A fitted model's guesses for possibly hypothetical materials (not calculations)

ML-r2SCAN+rVV10 with HSE06 band edges run on CuZn(110) coating on MgCO3(10−14) finished: electron barrier = 2.85 eV
ML-r2SCAN+rVV10 with HSE06 band edges run on Bi(0001) coating on LiTaO3(11−20) finished: electron barrier = 1.40 eV
ML-r2SCAN+rVV10 with HSE06 band edges run on CuZn(110) coating on Ta2O5(110) finished: electron barrier = 1.68 eV
ML-r2SCAN+rVV10 with HSE06 band edges run on Na(110) coating on anatase-structured TiO2(101) finished: electron barrier = -0.08 eV
ML-r2SCAN+rVV10 with HSE06 band edges run on TiAl(101) coating on Li3PO4(110) finished: electron barrier = 3.83 eV
ML-r2SCAN+rVV10 with HSE06 band edges run on Co(0001) coating on KTaO3(110) finished: electron barrier = -0.26 eV
ML-r2SCAN+rVV10 with HSE06 band edges run on Pd(111) coating on Ta3N5(011) finished: electron barrier = 0.52 eV
ML-r2SCAN+rVV10 with HSE06 band edges run on Cu3Au(111) on In2O3(110) (bixbyite structure) finished: electron barrier = 0.09 eV